Properties predicted by machine learning:

CaZn₂Br₆ [C2/m], at T = 300 K by ML-r2SCAN => phonon thermal conductivity of the isotopically pure crystal 0.69 W m-1 K-1
Y2GeO5 [Pnma] by ML-r²SCANh => high-frequency relative permittivity 3.65